Predictions of a model fitted to DFT for real and hypothetical materials.

With ML-r2SCAN with HSE06 band edges, we obtain for Ni2Ga3 on AlN(0001) (remark: this method failed a lab check) an electron barrier height of 2.52 eV. Calculations on FeSc<sub>2</sub>SiSn [C2/m] with ML-r2SCAN, quasi-harmonic to first order yield a mean linear thermal expansion coefficient at 300 K from r2SCAN of 10.7 ppm/K. Calculations on GaHgSbTe [P3m1] with ML-r2SCAN meta-GGA yield a shear modulus of 21.1 GPa. Calculations on CsPaO3 [Fd-3m] with ML-r2SCAN meta-GGA yield an estimated E<sub>g</sub> of 3.27 eV. Calculations on La<sub>5</sub>NS<sub>4</sub> [R-3m] with ML-r2SCAN meta-GGA yield an estimated E<sub>g</sub> of 0.00 eV. Calculations on a (001) slab of Pt<sub>6</sub>RhZn [P4/mmm] with ML-r2SCAN meta-GGA yield a workfunction of 4.87 eV. With ML-r2SCAN with HSE06 band edges, we obtain for a Zr monovacancy in ordered Hf<sub>0.75</sub>Zr<sub>0.25</sub>O<sub>2</sub> [P-1] (remark: further charges may be stable) a transition level ε(0/+) measured from the VBM of 0.77 eV. Calculations on W(110)/1L-SnSe<sub>2</sub> with ML-r2SCAN+rVV10 yield an unrelaxed work of separation W<sub>sep</sub> of 6.30 J m⁻².